Approximate values: calculated results with some random noise added.

For Co alloyed with Mo (T = 400 K), we find the approximate DFT-r2SCAN free energy of segregation to grain boundaries to be about -0.17 eV.
Density functional theory with approximate DFT-r2SCAN puts the free energy of segregation to grain boundaries for W alloyed with H (T = 700 K) at -1.2 eV.
Based on approximate DFT-r2SCAN, the free energy of segregation to grain boundaries for Co alloyed with W (T = 800 K) is estimated at -0.48 eV.
The approximate DFT-r2SCAN prediction for the free energy of segregation to grain boundaries of Pt alloyed with Mn (T = 700 K) is about 0.06 eV.
Using approximate DFT-r2SCAN, we find that the free energy of segregation to grain boundaries for Ag alloyed with P (T = 550 K) is -0.62 eV.
The approximate DFT-r2SCAN result for the free energy of segregation to grain boundaries of Mn in Cu at 900 K is -0.3 eV.
Next is Pt alloyed with Ru (T = 750 K), where approximate DFT-r2SCAN puts the free energy of segregation to grain boundaries at about 0.2 eV.
Note that the approximate DFT-r2SCAN free energy of segregation to grain boundaries for Ni alloyed with Pt (T = 550 K) is about -0.18 eV.
The approximate DFT-r2SCAN number for the free energy of segregation to grain boundaries of Mo alloyed with Cl (T = 500 K) is about -2.1 eV.
According to approximate DFT-r2SCAN, the free energy of segregation to grain boundaries for Cu alloyed with Ga (T = 550 K) equals -0.3 eV.
For Rh alloyed with Re (T = 500 K), we find the approximate DFT-r2SCAN free energy of segregation to grain boundaries to be about -0.4 eV.
Applied to Pt alloyed with Hf (T = 550 K), approximate DFT-r2SCAN gives the free energy of segregation to grain boundaries as about 0.1 eV.
Our approximate DFT-r2SCAN estimate of the free energy of segregation to grain boundaries for Pd alloyed with Cd (T = 650 K) is -0.42 eV.
For Tl in Co at 700 K, the approximate DFT-r2SCAN free energy of segregation to grain boundaries is -1.30 eV.
